Surrogate-model predictions

[ML-HSE06] zinc-blende SiGe, complex of the Si vacancy and an extra, interstitial N atom, an ordered alloy: charge-conserving binding energy for v_Si(-1) + N_i(0) → v_Si–N_i(-1) = 1.78 eV